ML estimates for possibly hypothetical materials (not calculations)

ML-DFT-r2SCAN run on Ca6NbO8 in Fm-3m finished: interband ε2 at 0.5 eV = 0.7
ML-DFT-r2SCAN run on Hf9Ti4Mn3N8 in Pm finished: interband ε2 at 0.5 eV = 44
ML-DFT-r2SCAN run on ZnGa4Cu in C2/c finished: interband ε2 at 0.5 eV = 168
ML-DFT-r2SCAN run on LaNiLiGe2 in I-4m2 finished: interband ε2 at 0.5 eV = 32
ML-DFT-r2SCAN run on TaGa8Cu8Re in Pm-3m finished: interband ε2 at 0.5 eV = 67
ML-DFT-r2SCAN run on Ru3Bi7 in Im-3m finished: interband ε2 at 0.5 eV = 57
ML-DFT-r2SCAN run on Sc4Pt3Te in R-3m finished: interband ε2 at 0.5 eV = 77
ML-DFT-r2SCAN run on HfCoRuAl in F-43m finished: interband ε2 at 0.5 eV = 33
ML-DFT-r2SCAN run on NaMnCuAsTe in P3m1 finished: interband ε2 at 0.5 eV = 17
ML-DFT-r2SCAN run on Ti2CoSi2 in Immm finished: interband ε2 at 0.5 eV = 52
ML-DFT-r2SCAN run on Ca3AuY3Ge2 in R-3m finished: interband ε2 at 0.5 eV = 25
ML-DFT-r2SCAN run on LuYZn in Pnma finished: interband ε2 at 0.5 eV = 48
ML-DFT-r2SCAN run on LaBe3Al3Si2 in P4/mmm finished: interband ε2 at 0.5 eV = 70
ML-DFT-r2SCAN run on LaTi4Bi12 in Im-3 finished: interband ε2 at 0.5 eV = 60
ML-DFT-r2SCAN run on Ti4CoPdP2 in Pm finished: interband ε2 at 0.5 eV = 65
ML-DFT-r2SCAN run on Sr2GaAl2 in C2/m finished: interband ε2 at 0.5 eV = 30
ML-DFT-r2SCAN run on CoCdAl in Cmcm finished: interband ε2 at 0.5 eV = 40
ML-DFT-r2SCAN run on Ca2Mg3Ir2Al in P212121 finished: interband ε2 at 0.5 eV = 75
ML-DFT-r2SCAN run on La3Au3Ga8 in Immm finished: interband ε2 at 0.5 eV = 58
ML-DFT-r2SCAN run on MgEr in Pm-3m finished: interband ε2 at 0.5 eV = 27
ML-r2SCAN+rVV10 run on Bi3P2S in Immm finished: interband ε2 at 0.5 eV = 51
ML-DFT-r2SCAN run on UAu3 in Pm-3m finished: interband ε2 at 0.5 eV = 66
ML-r2SCAN+U+rVV10 run on Ca2NiO3Br in P4/nmm finished: interband ε2 at 0.5 eV = 8
ML-DFT-r2SCAN run on YZr5Ru6 in Cmmm finished: interband ε2 at 0.5 eV = 24
ML-DFT-r2SCAN run on Nb2Zn2GeSi in P4mm finished: interband ε2 at 0.5 eV = 32
ML-DFT-r2SCAN run on Ba5Al6 in Cmmm finished: interband ε2 at 0.5 eV = 27
ML-DFT-r2SCAN run on Rh2SnSb in P21/m finished: interband ε2 at 0.5 eV = 13
ML-DFT-r2SCAN run on Ti2PtSn in Amm2 finished: interband ε2 at 0.5 eV = 48
ML-DFT-r2SCAN run on MgCu10Rh in Cmce finished: interband ε2 at 0.5 eV = 100
ML-DFT-r2SCAN run on Ti4AuC2P in P-6m2 finished: interband ε2 at 0.5 eV = 66
ML-DFT-r2SCAN run on Cu23In6 in Fm-3m finished: interband ε2 at 0.5 eV = 134
ML-DFT-r2SCAN run on EuAg4Sb2 in R-3m finished: interband ε2 at 0.5 eV = 15